Machine-learning estimates, not calculations

Within estimated r²SCAN+rVV10, Nb3Au (110) (Pm-3n) deposited on NbRh3 (100) (Pm-3m) is found to have a work of interfacial separation of 4.9 J m-2.

Al (111) (Fm-3m) deposited on BaTiF6 (11-20) (R-3m) was studied in estimated r²SCAN+rVV10 (remark: this method failed a lab check: work of separation), where its work of interfacial separation equals 0.4 J m-2.

Within estimated r²SCAN+rVV10, TaN (10-11) (P-62m) deposited on TmIn3 (100) (Pm-3m) is found to have a work of interfacial separation of 2.4 J m-2.

Within estimated r²SCAN+rVV10, LuRh2 (110) (Fd-3m) deposited on InGaSb2 (100) (P-4m2) [zincblende (110)] (remark: this method failed a lab check: work of separation) is found to have a work of interfacial separation of 2.7 J m-2.

Ti5Al2C3 (0001) (R-3m) deposited on KPrO2 (10-14) (R-3m) was studied in estimated r²SCAN+rVV10 (remark: this method failed a lab check: work of separation), where its work of interfacial separation equals 0.9 J m-2.

Within estimated r²SCAN+rVV10, CuAu (101) (P4/mmm) deposited on YPO4 (100) (I4_1/amd) (remark: this method failed a lab check: work of separation) is found to have a work of interfacial separation of 0.7 J m-2.

Within estimated r²SCAN+rVV10, Ta2AlC (0001) (P6_3/mmc) deposited on GaN (0001)A (P6_3mc) (remark: this method failed a lab check: work of separation) is found to have a work of interfacial separation of 4.8 J m-2.

Within estimated r²SCAN+rVV10, ThTe (111) (Pm-3m) deposited on Al (100) (Fm-3m) is found to have a work of interfacial separation of 2 J m-2.